Surrogate-model predictions

zinc-blende GaP [F-43m], B-on-Ga substitution paired with a single Ga vacancy at nearest-neighbour distance
functional: estimated HSE06
binding energy (positive if they attract) (B_Ga(0) + v_Ga(-2) → B_Ga–v_Ga(-2)): 0.17 eV

beta-Ga2O3 [C2/m], Hf-on-Ga substitution paired with a single As atom replacing O at nearest-neighbour distance
functional: ML-predicted HSE06
association energy for As_O(0) + Hf_Ga(+1) → As_O–Hf_Ga(+1): -0.28 eV

beta-Si3N4 [P63/m], interstitial H atom with the Sn-on-Si substitution as its nearest neighbour
functional: surrogate HSE06
binding energy with the Fermi level at mid-gap: 0.14 eV

monoclinic HfO2 [P21/c], Cr_i-N_i pair
functional: estimated HSE06
stabilization energy of the pair in Cr_i(+3) + N_i(+2) → Cr_i–N_i(+5): -0.96 eV

wurtzite ZnO, nearest-neighbor pair of Ta at a Zn site and an In_Zn substitution
functional: ML-predicted HSE06
complex binding energy for total charge +4: -1.28 eV

theta-Al2O3, Ba_Al-Cd_Al pair
functional: ML-HSE06
complex binding energy, Ba_Al(+1) + Cd_Al(+1) → Ba_Al–Cd_Al(+2): 0.29 eV

HfZrO4 [Pc], interstitial H next to interstitial Na, an ordered alloy
functional: ML-estimated HSE06
binding energy (positive if they attract) (H_i(-1) + Na_i(+1) → H_i–Na_i(0)): 0.41 eV

zinc-blende InP, nearest-neighbour pair of Ga occupying one P site and Li on the In sublattice
functional: surrogate HSE06
energy lowering upon pairing, Ga_P(+1) + Li_In(-1) → Ga_P–Li_In(0): 1.81 eV

2H-MoS2 [P63/mmc], one Ga atom in place of a host S atom paired with substitutional Sn on the Mo site at nearest-neighbour distance
functional: ML-HSE06
binding energy evaluated at mid-gap: 0.96 eV

wurtzite AlN, Sc-on-Al substitution and substitutional Cl on the N site on neighbouring sites
functional: ML-estimated HSE06
binding energy (positive if they attract) (Cl_N(+2) + Sc_Al(0) → Cl_N–Sc_Al(+2)): 0.23 eV

4H-SiC, substitutional Au on the Si site in the first coordination shell of one Sc atom in place of a host Si atom
functional: ML-estimated HSE06
binding energy of the -2 complex: -0.15 eV

low quartz (SiO2), Y_Si substitutional defect in the first coordination shell of the Fe_i defect
functional: ML-predicted HSE06
complex binding energy with E_F at the conduction band's bottom: 0.45 eV